Estimated by a model fitted to DFT

1. film of Ba2ZnBi2(011) (Ibam) on MoO3(100) (Pnma): surrogate r2SCAN+rVV10 work of interfacial separation 1.57 J/m²
2. film of YPt2(100) (Fd-3m) on Ir3Si(110) (I4/mcm): surrogate r2SCAN+rVV10 work of interfacial separation 4.56 J/m²
3. Sr(111)/WO2(100) interface: surrogate r2SCAN+rVV10 (remark: this method has passed no lab check, and failed one on pairs that react) work of separation (WoS) 1.74 J/m²
4. film of V(100) (Im-3m) on Ti2C(110) (Fd-3m): surrogate r2SCAN+rVV10 work of interfacial separation 4.85 J/m²